{"compound": "LaPt₂N₂ (112)", "space_group": "I4/mmm", "method": "ML-r2SCAN", "E_ads(N) from r2SCAN [eV]": 0.40}
{"compound": "Ru₄O₉ (310)", "space_group": "C2/c", "method": "ML-r2SCAN", "electron work function [eV]": 6.07}
{"compound": "Li₆TaTe₃SeI₃", "space_group": "R3", "method": "ML-HSE06", "estimated energy band gap [eV]": 2.77}
{"compound": "In₀.₂₅Al₀.₇₅As/InP heterostructure, coherently strained to (001)-oriented In₀.₂₅Al₀.₇₅As", "method": "ML-HSE06+SOC", "remark": "this method failed a lab check", "VBM of In₀.₂₅Al₀.₇₅As relative to InP [eV]": -0.01}
{"compound": "Sr₂ZnSbS₅ (010)", "space_group": "Cmc2₁", "method": "ML-r2SCAN", "surface energy σ [J m⁻²]": 0.39}
{"compound": "amorphous (ZrO₂)₀.₈₈(WO₃)₀.₁₂", "method": "ML-r2SCAN+rVV10", "remark": "a learned potential made the glass", "modulus of elasticity [GPa]": 122}
{"compound": "Ta₇WGe₁₆ (202̄1)", "space_group": "P3̄m1", "method": "ML-r2SCAN", "surface energy σ [J m⁻²]": 1.44}
{"compound": "ScAg₂", "space_group": "I4/mmm", "system": "Ag/Sc site exchange, charge: 0", "method": "ML-r2SCAN", "formation energy of a close antisite pair [eV]": 2.06}
{"compound": "Ni₁₅Zn₄Sn", "space_group": "P4/mmm", "method": "ML-r2SCAN", "plasma frequency ωp [eV]": 4.09}
{"compound": "VCo₄Ga₃ (101)", "space_group": "I4/mmm", "method": "ML-r2SCAN", "electron work function [eV]": 4.52}
{"compound": "NbB/CdS(0001̄) stack", "method": "ML-r2SCAN with HSE06 band edges", "remark": "this method failed a lab check", "Schottky barrier Φn [eV]": 0.41}
{"compound": "K₆Be₈O₁₁ (100)", "space_group": "P1̄", "system": "from the bulk band edges", "method": "ML-HSE06", "VBM depth below vacuum [eV]": 4.68}
{"compound": "NaHf₂Ta₃P₆ (112̄4)", "space_group": "P6₃/mcm", "method": "ML-r2SCAN", "electron work function [eV]": 4.06}
{"compound": "SbO₂", "space_group": "C2/c", "method": "ML-r2SCAN+rVV10", "estimated energy band gap [eV]": 2.81}
{"compound": "Ca₃AlSbP₂", "space_group": "C2/c", "method": "ML-r2SCAN+rVV10", "shear modulus G [GPa]": 26.8}
{"compound": "RhSBr", "space_group": "F4̄3m", "method": "ML-HSE06", "estimated energy band gap [eV]": 1.97}
{"compound": "Hf₂FeAg₁₀Pt₂", "space_group": "P6̄2m", "method": "ML-r2SCAN", "estimated energy band gap [eV]": 0.00}
{"compound": "Sr₃PN (110)", "space_group": "C2/m", "system": "from the bulk band edges", "method": "ML-HSE06", "VBM depth below vacuum [eV]": 2.74}
{"compound": "CSe", "space_group": "P4₂/m", "system": "Liᵢ", "method": "ML-DD-RSH-CAM", "remark": "further charges may be stable", "(0/1+) thermodynamic transition level above the valence band edge [eV]": 3.72}
{"compound": "interface between Ti₀.₇Ta₀.₃O₁.₅₆N₀.₃₉ and GaSb", "method": "ML-r2SCAN with hybrid band edges", "remark": "a learned potential made the glass; this method failed a lab check", "ΔEc (Ti₀.₇Ta₀.₃O₁.₅₆N₀.₃₉ minus GaSb) [eV]": 0.66}
{"compound": "C₉H₁₄N₂O₂S₂ (001)", "space_group": "P1̄", "method": "ML-r2SCAN+rVV10", "VBM depth below vacuum [eV]": 5.22}
{"compound": "In₆As₂Se₅S", "space_group": "P1", "method": "ML-r2SCAN+rVV10 and PBEsol", "optical permittivity ε_opt": 8.6}
{"compound": "In₀.₁₂₅Ga₀.₈₇₅As₀.₆₈₇₅P₀.₃₁₂₅/In₀.₈₇₅Ga₀.₁₂₅P heterostructure, coherently strained to (001)-oriented AlAs₀.₇₅P₀.₂₅", "method": "ML-HSE06+SOC", "remark": "this method failed a lab check", "VBM of In₀.₁₂₅Ga₀.₈₇₅As₀.₆₈₇₅P₀.₃₁₂₅ relative to In₀.₈₇₅Ga₀.₁₂₅P [eV]": 0.21}
{"compound": "amorphous B0.8Be0.2O1.2N0.13 on GaN", "method": "ML-r2SCAN with hybrid band edges", "remark": "a learned potential made the glass; this method failed a lab check", "ΔEc (B₀.₈Be₀.₂O₁.₂N₀.₁₃ minus GaN) [eV]": 4.39}